Read every value below as a machine-learned estimate of what the stated method would give, not as a calculation or measurement. Some random noise has been added.

At the ML-predicted HSE level, the Eb (positive means attraction) for neutral pair from neutral constituents for the chlorine–silver complex (Cl_Si–Ag_Si) in diamond cubic silicon is 2.4 eV.
With ML-predicted HSE, the overall binding energy for a vacancy decorated with two Al and one Se on adjacent substitutional sites in diamond-cubic Ge (Fd-3m) (remark: all defects neutral) is 3.4 eV.
Property: pair binding energy (neutral defects, > 0 is attractive); system: a vacancy–Bi defect pair ($\mathrm{V_{Ge}}$–$\mathrm{Bi_{Ge}}$) in zinc-blende SiGe (an ordered alloy); ML-predicted HSE value: 2.04 eV.
If ML-predicted HSE is used for a cluster of two Sb and two Mg substituted next to a vacancy in diamond cubic Si (remark: all defects neutral), the resulting total cluster binding energy is 6.9 eV.
With the ML-predicted HSE functional, the trapping energy (energy released when the neutral cluster binds one more neutral interstitial) for diamond-cubic germanium (Fd-3m) containing the chlorine interstitial attached to a vacancy with four Te on neighbouring lattice sites works out to 0.9 eV.
Within ML-predicted HSE, the binding energy Eb (neutral defects, positive = bound) for an Al–Co defect pair (Al_{i}–Co_{i}) in diamond cubic Si (Fd-3m, #227) comes to 1.2 eV.
The binding energy (positive if they attract) (between neutral defects) obtained with ML-predicted HSE for nitrogen in an interstitial position complexed with chromium in an interstitial position in diamond cubic Si (Fd-3m, #227) is 1.7 eV.
For Fe on Ge's site next to interstitial Zr in diamond-cubic Ge (Fd-3m), the complex binding energy (isolated defects minus complex) for neutral pair from neutral constituents at the ML-predicted HSE level of theory is 2.8 eV.
System: the defect in diamond cubic Si (Fd-3m, cubic) made by adding the Li_i defect to the Be4V complex; functional: ML-predicted HSE; incremental binding energy (separate cluster and interstitial minus the combined complex, all neutral): about 1.4 eV.
ML-predicted HSE puts the E$_{b}$ for neutral pair from neutral constituents (> 0 is attractive) for N on Ge's site next to interstitial Au in diamond-cubic Ge (Fd-3m) at 1.89 eV.
ML-predicted HSE | a vacancy decorated with two Ge on adjacent substitutional sites in diamond cubic Si (Fd-3m) | total complex binding energy (summed formation energies of the neutral constituents minus that of the neutral cluster) | about 1.0 eV
The short answer is that the ML-predicted HSE E_b for neutral defects (positive if bound) for chromium in an interstitial position adjacent to manganese in an interstitial position (Cr_i–Mn_i) in zinc-blende Si0.5Ge0.5 (ordered mixed crystal) is 1.10 eV.
